{"compound": "orthorhombic ScN₃Sn", "space_group": "Cmcm", "system": "(110) surface plane", "method": "ML-r2SCAN", "surface energy [J/m2]": 0.8}
{"compound": "BaSb2Al4O12", "space_group": "C2/c", "method": "ML-r2SCAN", "electron effective mass [m_e]": 0.5}
{"compound": "tetragonal Mg₂GaPN₄", "space_group": "I-4", "system": "germanium dopant on a magnesium site (Ge(Mg))", "method": "ML-r²SCAN with HSE06 band edges", "remark": "further charges may be stable", "transition level above valence band (+1/0) [eV]": 3.1}
{"compound": "Y2Mo4O15", "space_group": "P21/c", "method": "ML-HSE06", "electronic permittivity": 3.3}